Calculated results with some random noise added

Q: What does approximate HSE06 give for a B_C substitution in 3C-SiC (F-43m)?
A: The position of the +1/0 level above the VBM is -0.36 eV.

Q: What does approximate HSE06 give for Ca on Ga's site next to a vacancy of Ga in wurtzite GaN (P63mc) (remark: Ca_Ga–v_Ga(+1) can rearrange into a lower defect; the host may rearrange around Ca_Ga–v_Ga(+1); the host may rearrange around Ca_Ga–v_Ga(0); Ca_Ga–v_Ga can rearrange into a lower defect)?
A: The +1/0 level, VBM-referenced is 1.14 eV.

Task: estimate the approximate HSE06 result for the 1NN complex of Mg substituting for Al with the Si-on-Al substitution in corundum (Al2O3) (remark: some electrons of Mg_Al–Si_Al(-4) may be the host's own).
Answer: energy of the -2/-4 transition above the valence band top 8.11 eV

Task: estimate the approximate HSE06 result for Nb on Sn's site next to a vacancy of O in rutile SnO2 (P42/mnm) (remark: at or just beyond a band edge in HSE06).
Answer: transition level above valence band (+1/0) 3.67 eV

Task: estimate the approximate HSE06 result for a complex of La substituting for Ca and a vacancy on the Ca site in fluorite CaF2 (remark: the host may rearrange around La_Ca–v_Ca(+2); a lower state of La_Ca–v_Ca(+2) may be missing; the host may rearrange around La_Ca–v_Ca(+1)).
Answer: ε(+2/+1) − E_V 0.45 eV

Q: What does approximate HSE06 give for F on O's site next to Zr on Sc's site in bixbyite Sc2O3?
A: The transition level above valence band (0/-1) is 5.96 eV.

Q: What does approximate HSE06 give for interstitial Mn in diamond cubic Si (Fd-3m)?
A: The ε(+2/+1) referenced to the valence band edge is 0.54 eV.

Task: estimate the approximate HSE06 result for Li on Ga's site next to Sn on Ga's site in β-Ga2O3.
Answer: 0/-1 charge-state transition energy above the VBM 1.73 eV